## Ca4Pd3Zn in Pmm2
ML-r2SCAN meta-GGA results
Im ε_inter at ħω = 5 eV: 3.33

## Co9Pd in P-6m2
ML-r2SCAN meta-GGA results
Im ε_inter at ħω = 5 eV: 4.53